Estimates, from a fitted model

For each compound: ML-estimated bulk modulus [gigapascals]; ML-estimated total thermal conductivity [W/(m K)]; ML-estimated shear modulus [GPa]; ML-estimated Debye temperature θ_D [K]
LaGaN2 | 139 5.8 66 422
TaIn5 | 69 15.2 33.8 189
Ti2TlC | 145 41.1 90 433
Mg6WO12 | 139 4.76 76 594
MgC2N2 | 25.2 5.8 10.5 279
Zn3In2Se3O12 | 59 1.75 27.6 315
SrMnH9 | 32.3 2.17 23.7 434
CrGeHO4 | 156 4.29 89 638
EuBaHf2O6 | 156 3.31 91 427
CuCsSe4 | 17.2 0.73 9.2 148
BaTe15W10 | 43.1 1.77 19.9 153
Cu2GaCa (Fm-3m) | 62 44.5 30.3 272
ZnSe0.05S0.95 | 76 10.6 32.7 339
Ti0.76Mn0.24O2 | 195 4.10 94 689
K2NO3 | 21.5 1.33 8.9 245
Ga4Sb2O9 | 83 3.59 44.1 390